ML-r2SCAN gives YZr2Pt2AuSb4 (P4/nmm, #129) a bulk modulus B0 of 111 GPa.
ML-r2SCAN predicts that Sr8Zn2In3Ga6Ge12Ir9 (Pna21, #33) has an unscreened plasma frequency of 2.6 eV.
ML-HSE06 gives Sc_{Cu} in Cu2AlBSe4 (I-4, #82) (remark: further charges may be stable) a (+/0) donor level above the valence band of 1.6 eV.
ML-r2SCAN gives Sm9Ga4 (I4/m, #87) (remark: 4f levels left out) a predicted Eg of 0.0 eV.
ML-r²SCAN+rVV10 predicts that sillenite-type Bi12GeO20(110) covered by trigonal Li2CeN2(0001) (remark: this method failed a lab check) has a W_sep of 1.1 J/m2.
ML-r²SCAN+rVV10 gives tetragonal MoO2(100) covered by monoclinic CuAl(001), lattice match 2 (remark: this method failed a lab check) a W_sep of 1.9 J/m2.
ML-r²SCAN with HSE06 band edges predicts that O vacancy in Li4CoSiO6 (C2) (in the growth that favours it most) (remark: further charges may be stable) has a formation energy with the Fermi level at midgap of 1.3 eV.
ML-r²SCAN+rVV10 predicts that cubic CoSi2(110) covered by rhombohedral AgScO2(0001), lattice match 3 (remark: this method failed a lab check) has a W_sep of 1.8 J/m2.
ML-r2SCAN gives the (1 2 0) surface of Zr2In3 (Fdd2, #43) a WF of 4.2 eV.
ML-r²SCAN with HSE06 band edges gives Re2P on 4H-SiC(0001) (remark: this method failed a lab check) a ΦBn of 1.3 eV.
ML-r²SCAN+rVV10 gives As25S70Se5 glass (remark: a learned potential made the glass) a volumetric mass density of 2.8 g/cm³.
ML-r²SCAN+U gives GeTe(PO4)2 (C2/m, #12) an average electron effective mass of 1.4 mₑ.
ML-r²SCAN+rVV10 gives bct In(101) covered by NiAs-type RhTe(10-10) (remark: this method failed a lab check) a W_sep of 1.2 J/m2.
ML-r2SCAN gives La2Ag5Pt4Au6 (Fmmm, #69) an unscreened plasma frequency of 3.7 eV.
ML-r2SCAN predicts that the (11-20) surface of Na9Ag3BiSc3O16 (R3m, #160) has an ionization energy of 3.8 eV.
ML-HSE06 gives NaTaTlInCl9 (R3) a predicted Eg of 1.4 eV.